compound	symmetry	functional	formation enthalpy [eV atom⁻¹]
Pt3GaGe5	P3m1	ML-r2SCAN meta-GGA	-0.33
V₂Ru₄CuGe	P4/mmm	ML-r2SCAN meta-GGA	-0.30
Cu₂WReSe₆	C2	ML-r2SCAN+U	-0.34
Ac₃YO₆	R3̄	ML-PBE0	-3.49